Zr₂PdRh₆ [P-3m1, No. 164] by ML-r²SCAN → predicted energy band gap 0.00 eV
MgSe₀.₁₂₅S₀.₈₇₅/Ge₀.₆₈₇₅Si₀.₃₁₂₅ heterojunction grown on Ge(110) by ML-HSE06+SOC (remark: this method failed a lab check) → CBO (Si₀.₃₁₂₅Ge₀.₆₈₇₅ − MgS₀.₈₇₅Se₀.₁₂₅) -0.46 eV
CaAg₂TiS₄ [I222, No. 23] by ML-r²SCAN → high-frequency dielectric constant ε∞ (r2SCAN) 8.3
Cs₂SnTe₃O₁₂ [R-3m, No. 166] by ML-r2SCAN+U → predicted energy band gap 1.65 eV
cerium(111) on Ti-terminated lead titanate (100) by ML-r2SCAN+rVV10 with HSE06 band edges → ΦBn 0.28 eV
Nd₂Te₂S [C2/c, No. 15] by ML-r2SCAN+rVV10 → ΔEf -1.94 eV/atom
Ag₀.₅K₀.₅TaO₃/calcium stannate heterojunction grown on PrScO₃(001) by an ML model of a dielectric-dependent hybrid+SOC (remark: this method failed a lab check) → VBO (K₀.₅Ag₀.₅TaO₃ − CaSnO₃) 0.87 eV
Al₂Hg₅B₃₀H₃₅N₃ [P6₃/mmc, No. 194] by ML-r2SCAN+rVV10 → mh* 1.79 m_0
Ta₈Ag₇Hg₂ [I4/mmm, No. 139] by ML-r²SCAN → predicted energy band gap 0.00 eV
SmTa₂Si₂Ni [P-3m1, No. 164] by ML-r²SCAN → shear modulus 90 GPa
ScTi₅C₄N₂ [Pmmm, No. 47] by ML-r²SCAN → predicted energy band gap 0.00 eV
BiZn₂O₂(AsO₄) [Pnma, No. 62], zinc vacancy migration, ion charge: 2, path: the easiest by ML-r2SCAN on a learned potential's paths → migration energy 1.19 eV